Estimated by a model fitted to DFT

ML-r2SCAN+rVV10 gives R-3m KHoS2(0001) on P63/mmc GaS(0001) a work of separation of 0.2 J/m². ML-r2SCAN+rVV10 predicts that the UO3(110) (Pm-3m)/LaRhO3(001) (Pnma) interface has a work of separation of 2.6 J/m². ML-r2SCAN+rVV10 predicts that the PrHg(100) (Pm-3m)/V2MoO8(010) (Cmm2) interface (remark: this method failed a lab check: work of separation) has a work of separation of 4.4 J/m². ML-r2SCAN+rVV10 predicts that the Ca(111)–Mo2N(001) interface (remark: this method has passed no lab check, and failed one on pairs that react) has a work of separation of 1.8 J/m². ML-r2SCAN+rVV10 predicts that the Ta3B2(100) (P4/mbm)/BaMoO3(100) (Pm-3m) interface has a work of separation of 3.5 J/m². ML-r2SCAN+rVV10 predicts that the Pb(001)–TaC(001) interface (remark: this method has passed no lab check, and failed one on pairs that react) has a work of separation of 1 J/m². ML-r2SCAN+rVV10 predicts that the PbClF(001) (P4/nmm)/MgS(100) (Fm-3m) interface has a work of separation of 0.3 J/m². ML-r2SCAN+rVV10 gives P4/nmm ZrSiS(001) on I-42d SiO2(110) (remark: this method failed a lab check: work of separation) a work of separation of 1.4 J/m². ML-r2SCAN+rVV10 gives the Ru7B3(10-10) (P6_3mc)/ZrS(001) (P4/nmm) interface a work of separation of 2.5 J/m². ML-r2SCAN+rVV10 gives the ZrB2(0001) (P6/mmm)/Fe(110) (Im-3m) interface a work of separation of 5.1 J/m². ML-r2SCAN+rVV10 gives the DyH2(110) (Fm-3m)/Mo(110) (Im-3m) interface a work of separation of 2.5 J/m². ML-r2SCAN+rVV10 gives the InBi(001) (P4/nmm)/CuAu(001) (P4/mmm) interface a work of separation of 1.6 J/m². ML-r2SCAN+rVV10 gives the Ag2F(01-11) (P-3m1)/FeSi(100) (P2_13) interface (remark: this method failed a lab check: work of separation) a work of separation of 2.1 J/m². ML-r2SCAN+rVV10 gives the LaSb(100) (Fm-3m)/Nb(110) (Im-3m) interface a work of separation of 2.1 J/m². ML-r2SCAN+rVV10 predicts that the Sc3InN(110) (Pm-3m)/ZrSiO4(100) (I4_1/amd) interface (remark: this method failed a lab check: work of separation) has a work of separation of 1.5 J/m². ML-r2SCAN+rVV10 predicts that the Ga(111) (Cmce)/ThCl4(101) (I4_1/amd) interface (remark: this method failed a lab check: work of separation) has a work of separation of 0.3 J/m². ML-r2SCAN+rVV10 predicts that the ZrB2(10-11) (P6/mmm)/TiTc(110) (Pm-3m) interface has a work of separation of 4.6 J/m². ML-r2SCAN+rVV10 predicts that the Th(100) (Fm-3m)/HfO2(110) (Pca2_1) interface (remark: this method failed a lab check: work of separation) has a work of separation of 2 J/m². ML-r2SCAN+rVV10 gives the NdZn(110) (Pm-3m)/WTe2(001) (Pmn2_1) interface a work of separation of 1.2 J/m². ML-r2SCAN+rVV10 predicts that the Cu15Si4(110) (I-43d)/FePd(001) (P4/mmm) interface has a work of separation of 3.9 J/m². ML-r2SCAN+rVV10 gives the PrMg(111) (Pm-3m)/NbSi2(0001) (P6_222) interface a work of separation of 2.6 J/m². ML-r2SCAN+rVV10 gives the NbSi2(0001) (P6_222)/Mo2N(001) (I4_1/amd) interface a work of separation of 4 J/m². ML-r2SCAN+rVV10 gives Pm-3m MgAu(100) on I-42d CdGeAs2(110) (remark: this method failed a lab check: work of separation) a work of separation of 1.5 J/m². ML-r2SCAN+rVV10 gives the ZrC(100) (Fm-3m)/LiBr(100) (Fm-3m) interface (remark: this method failed a lab check: work of separation) a work of separation of 0.4 J/m². ML-r2SCAN+rVV10 predicts that Rh(111) on CaSnO3(001) (orthorhombic perovskite structure) (remark: this method failed a lab check: a work of adhesion's change between two substrates) has a work of separation of 2 J/m². ML-r2SCAN+rVV10 predicts that the TaAs(103) (I4_1md)/NbC(100) (Fm-3m) interface has a work of separation of 1.2 J/m². ML-r2SCAN+rVV10 gives Au(111) on Ti-ended CaTiO3(010) (orthorhombic perovskite structure) (remark: this method failed a lab check: a work of adhesion's change between two substrates) a work of separation of 0.8 J/m². ML-r2SCAN+rVV10 gives the Hf2Ge(211) (I4/mcm)/AgCl(100) (Fm-3m) interface (remark: this method failed a lab check: work of separation) a work of separation of 1.9 J/m². ML-r2SCAN+rVV10 gives the Nb4N5(001) (I4/m)/Ag2O(100) (Pn-3m) interface (remark: this method failed a lab check: work of separation) a work of separation of 3.3 J/m². ML-r2SCAN+rVV10 gives the BaNbO3(100) (Pm-3m)/Ti3AlN(100) (Pm-3m) interface a work of separation of 3.8 J/m². ML-r2SCAN+rVV10 predicts that the W2C(010) (Pbcn)/Nb5Ge3(110) (I4/mcm) interface has a work of separation of 5.1 J/m². ML-r2SCAN+rVV10 gives the AlPO4(0001) (P3_121)/ZnPdF6(0001) (R-3) interface a work of separation of 1.8 J/m².